Output of a DFT surrogate for possibly hypothetical materials (not calculations)

## Zr2VPtC (P-4m2)
ML-r2SCAN results
energy of formation: -0.83 eV/atom

## orthorhombic ErCoGe₂ (Cmcm, #63)
ML-r2SCAN results
bulk modulus: 118 GPa

## LaMg2GaO5 (Pmc21), at 300 K
ML-r2SCAN results
isotopically pure lattice thermal conductivity: 3.8 W/(m K)

## SrTiO₃/SrZr₀.₂₅Sn₀.₇₅O₃ heterojunction, (001) orientation, at the in-plane lattice constant of BaSn₀.₂₅Ti₀.₇₅O₃
an ML model of a dielectric-dependent hybrid+SOC results
remark: this method failed a lab check
hole barrier from the first layer into the second: 1.00 eV

## 2L-Cd(OH)₂
ML-r2SCAN+rVV10 results
remark: this method failed a lab check
work of separation: 0.549 J/m²

## amorphous SiO2/HfO2 with an oxide layer of 75% Gd and 25% Tm
ML-r2SCAN results
remark: a learned potential made the glass; this method failed a lab check; the HfO2 is largely crystalline
threshold shift: -0.395 V

## In₀.₃₇₅Ga₀.₆₂₅As₀.₈₁₂₅Sb₀.₁₈₇₅/AlAsSb (Sb content 18.75%) heterojunction, (110) orientation, at the in-plane lattice constant of MgS₀.₅Te₀.₅
ML-HSE06+SOC results
remark: this method failed a lab check
hole barrier from the first layer into the second: 0.41 eV

## rhombohedral BiBa₃LaO₆ (R3m, #160)
ML-r2SCAN results
mean electron mass: 1.35 m_e

## cubic K(100) grown on W(110) [Im3̄m]
ML-r2SCAN+rVV10 results
remark: this method failed a lab check
work of separation: 1.10 J/m²

## rhombohedral RaY₃Ti₄O₁₂ (R3̄m, #166), neutral oxygen vacancy (V_O), O-rich limit
ML-r2SCAN results
defect formation energy: 6.42 eV

## orthorhombic NiSi₃P₄ (Pmn2₁, #31), neutral silicon vacancy (V_Si), Si-rich limit
ML-r2SCAN results
defect formation energy: 2.04 eV

## amorphous PSeS (atomic ratio P:Se:S = 8:85:7)
ML-r2SCAN+rVV10 results
remark: a learned potential made the glass
formation energy: 0.08 eV/atom